Approximate values from a learned model for known or invented materials (not calculations)

1. tantalum silicon oxide glass (Si/(Ta+Si) = 0.37): ML-r2SCAN+rVV10 (remark: a learned potential made the glass) formation energy per atom (E_form) -3.00 eV per atom
2. (Al2O3)0.613(SiO2)0.306(ZrO2)0.081 glass: ML-r2SCAN+rVV10 (remark: a learned potential made the glass) formation energy per atom (E_form) -3.18 eV per atom
3. bismuth zirconium lanthanum oxide glass (Zr/(Bi+Zr+La) = 0.33, La/(Bi+Zr+La) = 0.24): ML-r2SCAN+rVV10 (remark: a learned potential made the glass) formation energy per atom (E_form) -2.73 eV per atom
4. glassy Al-Ga (49 at.% Ga, balance Al): ML-r²SCAN (remark: a learned potential made the glass) formation energy per atom (E_form) -0.05 eV per atom
5. germanium niobium oxide glass (Ge₀.₈₃Nb₀.₁₇O₂.₀₈₅): ML-r2SCAN+rVV10 (remark: a learned potential made the glass) formation energy per atom (E_form) -1.93 eV per atom
6. amorphous Hf49Ti42Ba9 oxide: ML-r2SCAN+rVV10 (remark: a learned potential made the glass) formation energy per atom (E_form) -3.54 eV per atom
7. amorphous P48Ba27Ti16Ge9 oxynitride with 50% N: ML-r2SCAN+rVV10 (remark: a learned potential made the glass) formation energy per atom (E_form) -2.00 eV per atom
8. hafnium tantalum phosphorus oxide glass (Ta/(Hf+Ta+P) = 0.3, P/(Hf+Ta+P) = 0.06): ML-r2SCAN+rVV10 (remark: a learned potential made the glass) formation energy per atom (E_form) -3.42 eV per atom
9. amorphous Bi26Al23Te33Se18: ML-r2SCAN+rVV10 (remark: a learned potential made the glass) formation energy per atom (E_form) -0.35 eV per atom
10. glassy Ti-Ta-Mo-W (24 at.% Ta, 8 at.% Mo and 6 at.% W, balance Ti): ML-r²SCAN (remark: a learned potential made the glass) formation energy per atom (E_form) 0.15 eV per atom
11. Co-Ta-Te glass (15 at.% Ta and 9 at.% Te, balance Co): ML-r²SCAN (remark: a learned potential made the glass) formation energy per atom (E_form) 0.08 eV per atom
12. amorphous Hf75Si23Sr2 oxide: ML-r2SCAN+rVV10 (remark: a learned potential made the glass) formation energy per atom (E_form) -3.53 eV per atom